At the ML-r2SCAN level, K2HO6 [P-42_1m] shows a static dielectric constant κ of 5.4.
At the ML-r²SCAN+rVV10 level, tetragonal Zr2Ni(211) covered by cubic Laves phase ScNi2(111), lattice match 3 (remark: this method failed a lab check) shows an interface separation energy of 4.3 J m⁻².
At the ML-HSE06 level, O on F's site in CdSnF6 [R-3] (remark: further charges may be stable) shows a (−1/0) CTL above the VBM of 4.2 eV.
At the ML-r2SCAN level, LuAl4InF18 [P-4] (at 300 K) shows a monoisotopic lattice thermal conductivity of 3.0 W/m·K.